A fitted model's guesses for known or invented materials

[ML-r2SCAN + spin-orbit coupling] TcSe2Cl2 (C2/m): valence-band spin-splitting energy = 0.00 meV
[ML-r2SCAN + spin-orbit coupling] C15H17Sm5S2 (P-1, no. 2): valence-band spin-splitting energy = 0.00 meV
[ML-r2SCAN + spin-orbit coupling] ZnZrMoO6 (P42nm, no. 102): valence-band spin-splitting energy = 0.12 meV
[ML-r2SCAN + spin-orbit coupling] ZnZrO3 (zinc zirconate) (I4/mcm, no. 140): valence-band spin-splitting energy = 0.00 meV
[ML-r2SCAN + spin-orbit coupling] Rb2S2 (rubidium disulfide) (P63/mmc, no. 194): valence-band spin-splitting energy = 0.00 meV
[ML-r2SCAN + spin-orbit coupling] Mg3TeO6 (magnesium orthotellurate) (R-3, no. 148): valence-band spin-splitting energy = 0.00 meV
[ML-r2SCAN + spin-orbit coupling] Pb3I2BrCl3O6 (P-1): valence-band spin-splitting energy = 0.00 meV
[ML-r2SCAN + spin-orbit coupling] YAsRh2S6 (P21/m, no. 11): valence-band spin-splitting energy = 0.00 meV
[ML-r2SCAN + spin-orbit coupling] Cs2LiTl2InBr6 (C2/c, no. 15): valence-band spin-splitting energy = 0.00 meV
[ML-r2SCAN + spin-orbit coupling] Cs2MnSe2 (Pccm, no. 49): valence-band spin-splitting energy = 0.00 meV
[ML-r2SCAN + spin-orbit coupling] C12H9Ag3As2N2O12 (P-1, no. 2): valence-band spin-splitting energy = 0.00 meV
[ML-r2SCAN + spin-orbit coupling] La6MgSn2O14 (P3, no. 143): valence-band spin-splitting energy = 1.64 meV